# Properties predicted by machine learning (not calculations)

a-In0.34W0.34Y0.21Sn0.11Ox was studied in ML-r²SCAN+rVV10 (remark: a learned potential made the glass), where its material density equals 6.48 g/cm^3.